# Values estimated by a neural network for known or invented materials (not calculations)

ML-r2SCAN+rVV10 with HSE06 band edges run on Mo2C (010) [Pbcn]/BaAu2O4 (110) [I4_1/a] (remark: this method failed a lab check) finished: electron injection barrier = 1.2 eV
ML-r2SCAN+rVV10 run on NaF (110) covered by Na (110) (remark: this method failed a lab check) finished: separation work = 0.4 J m⁻²